Estimates, from a fitted model

Columns: ML-estimated band gap energy [electronvolts]; ML-estimated formation enthalpy [eV/atom]; ML-estimated Debye characteristic temperature [K]; ML-estimated bulk modulus [GPa]
Re$_{3}$Zn$_{2}$Se$_{5}$S$_{3}$ = 0.94, -0.57, 242, 67
SnHgEuSe$_{4}$ [Ama2, no. 40] = 1.81, -0.93, 161, 33.8
AsRhSe = 1.03, -0.67, 377, 148
CdSe$_{0.99}$Te$_{0.01}$ = 1.71, -0.73, 182, 52
TlRbCl$_{2}$ = 4.22, -1.62, 138, 17.0
LaMg0.8Ni0.2O3 = 2.24, -3.13, 484, 144
MgP2Sn [I-42d] = 1.93, -0.42, 345, 63
In$_{2}$K$_{3}$AsSe$_{6}$ = 2.07, -0.91, 168, 19.1